## triclinic C6H2N10O10 (#2)
ML-r2SCAN+rVV10 results
hole eff. mass: 9.7 m_0

## orthorhombic Ca3SbP (#59)
ML-r2SCAN+rVV10 results
hole eff. mass: 0.53 m_0

## triclinic KNi3AlSi3O10(OH)2 (#1)
ML-r2SCAN+U results
hole eff. mass: 9.2 m_0

## Rb2AgCl4F2 (P21/c)
ML-r2SCAN+U+rVV10 results
hole eff. mass: 4.6 m_0

## triclinic NiGe2F12 (#2)
ML-r2SCAN+U+rVV10 results
hole eff. mass: 15.1 m_0

## LiLaW2O8 (Cm)
ML-r2SCAN results
hole eff. mass: 4.2 m_0

## monoclinic Cd3Ge3SeS2O3 (#15)
ML-r2SCAN results
hole eff. mass: 0.92 m_0

## monoclinic C16H12Br2N4 (#14)
ML-r2SCAN+rVV10 results
hole eff. mass: 5.5 m_0

## C14H16Cl6Mg4 (P21)
ML-r2SCAN+rVV10 results
hole eff. mass: 8.0 m_0

## K2AgCeCl8 (P-1)
ML-r2SCAN+rVV10 results
hole eff. mass: 8.7 m_0

## orthorhombic NiMnF8 (#44)
ML-r2SCAN+rVV10 results
hole eff. mass: 10.2 m_0

## trigonal Rb3Pr2Br3Cl6 (#150)
ML-r2SCAN+rVV10 results
hole eff. mass: 4.2 m_0

## cubic Li2Se (lithium selenide) (#225)
ML-r2SCAN+rVV10 results
hole eff. mass: 1.02 m_0

## orthorhombic (NO2)PF6 (#65)
ML-r2SCAN+rVV10 results
hole eff. mass: 10.0 m_0

## orthorhombic ZnGa4As4S (#44)
ML-r2SCAN results
hole eff. mass: 0.37 m_0

## orthorhombic LuHfTaN4 (#36)
ML-r2SCAN+rVV10, without spin-orbit coupling, averaged at 300 K, over all directions results
mean hole effective mass m_h*: 0.78 m_0